These calculated values have been blurred a little, so none is exact.

Here the highest solute-jump saddle-point energy Esp for diffusion of the Ta_Ti-V_Ti complex in rutile titanium dioxide (charge state -3) is given by approximate DFT-HSE06 as about 2.24 eV.
With the approximate r²SCAN+rVV10 with HSE06 band edges functional, the electron barrier height for an IrO₂(100) contact on NbRuSb(110) (remark: this method failed a lab check: a barrier's change between two metals on one substrate) works out to 1.03 eV.
The approximate DFT-r2SCAN functional places the ΔE_seg (In₀.₅Al₀.₅P bulk → interface) for substitutional Ge on the Al, Ga or In site at the In₀.₅Al₀.₅P/In₀.₅Ga₀.₅P(001) heterointerface (1.55×10¹⁴ cm⁻²) at -0.01 eV.
Method: approximate DFT-HSE06; property: ΔE_seg (Al₀.₂₅Ga₀.₇₅As bulk → interface); structure: Mg incorporated on Al or Ga sites at the Al₀.₂₅Ga₀.₇₅As/GaAs(001) heterojunction interface (1.56×10¹⁴ cm⁻²); value: -0.1 eV.
For reference, the approximate DFT-HSE06 binding energy (EF = Ev + Eg/2, positive = bound) for a Ga–La defect pair (Ga_Zr–La_Zr) in monoclinic zirconia is about 0.18 eV.
Based on approximate r²SCAN with HSE06 band edges, the electron barrier height for the AlP(110)/Au interface (remark: this method failed a lab check: a barrier's change between two contacts on one III–V crystal; this method failed a lab check: a barrier's change between two nitrides or other such compounds on Si or Ge) is estimated at about 0.88 eV.
Here the upper-bound estimate of the three-dimensional migration energy barrier for Geᵢ diffusion in rocksalt magnesium oxide (charge state 0) is given by approximate DFT-r2SCAN as 0.38 eV.
We consider Pb in place of Ge or Si at the interface of Si0.75Ge0.25 on Si(110) (1.19×10¹⁴ per cm²) (remark: the alloy is an ordered stand-in), for which the approximate DFT-r2SCAN energy at the Ge site in bulk Si₀.₇₅Ge₀.₂₅ relative to the main interface site is about 0.09 eV.
For a F–Ga defect pair (F_O–Ga_Zr) in monoclinic zirconia, the charge-state transition level (0/2-) referenced to the VBM at the approximate PBE0 level of theory is 5.31 eV.
According to approximate r²SCAN (Ansatz, on VASP's structure), the dopant segregation energy referenced to the bulk for As for Ge in the film (site 5, with 5 Ti, 1 Ge and 1 Si as neighbours) at a contact of amorphous Ti0.33(Si,Ge)0.67 on Si0.5Ge0.5, sample 2 equals about -1.22 eV.
